Machine-learning estimates, not calculations

At the surrogate r2SCAN+rVV10 level, Ni2B(110) deposited on SrGd2O4(001) (remark: this method failed a lab check: work of separation) shows a W_sep of 1.5 J m⁻². According to surrogate r2SCAN+rVV10, TiSb2(112) deposited on SnWO4(010) (remark: this method failed a lab check: work of separation) has a W_sep of 0.6 J m⁻². At the surrogate r2SCAN+rVV10 level, P6/mmm YSi2(10-11) on Cmcm Ta3N5(001) (remark: this method failed a lab check: work of separation) shows a W_sep of 1.9 J m⁻². At the surrogate r2SCAN+rVV10 level, W2C(101) deposited on Po(100) shows a W_sep of 2.5 J m⁻². At the surrogate r2SCAN+rVV10 level, Nb5Si3(101) deposited on Ba2MgWO6(111) (remark: this method failed a lab check: work of separation) shows a W_sep of 2.2 J m⁻². According to surrogate r2SCAN+rVV10, the La-terminated X1 oxyorthosilicate-structured La2SiO5(010)/RuAl(110) interface (remark: this method failed a lab check: a work of adhesion's change between two substrates) has a W_sep of 1.2 J m⁻². At the surrogate r2SCAN+rVV10 level, Cu3Ge(001) deposited on Mg(10-10) shows a W_sep of 1.9 J m⁻². At the surrogate r2SCAN+rVV10 level, GdSb(100) deposited on BaS3(001) (remark: this method failed a lab check: work of separation) shows a W_sep of 1.1 J m⁻². At the surrogate r2SCAN+rVV10 level, Bi3Se4(0001) deposited on SiC(110) [F-43m] (remark: this method failed a lab check: work of separation) shows a W_sep of 1.4 J m⁻². At the surrogate r2SCAN+rVV10 level, CoAl(110) on SnO2(110) (rutile structure) (remark: this method failed a lab check: a work of adhesion's change between two substrates) shows a W_sep of 2.1 J m⁻². According to surrogate r2SCAN+rVV10, FePt(001) deposited on Y2C3(100) has a W_sep of 2.7 J m⁻². At the surrogate r2SCAN+rVV10 level, TaSe3(10-1) deposited on TiC(100) shows a W_sep of 0.3 J m⁻². At the surrogate r2SCAN+rVV10 level, Nb(100) deposited on MnIr(101) shows a W_sep of 4.2 J m⁻². According to surrogate r2SCAN+rVV10, the δ-MoN-structured MoN(10−10)/Ba(110) interface (remark: this method has passed no lab check, and failed one on pairs that react) has a W_sep of 1.9 J m⁻². According to surrogate r2SCAN+rVV10, Fm-3m Al(110) on P43212 Cu2S(101) (remark: this method failed a lab check: work of separation) has a W_sep of 1.4 J m⁻². According to surrogate r2SCAN+rVV10, Ta(100) deposited on FePt(101) has a W_sep of 4.5 J m⁻².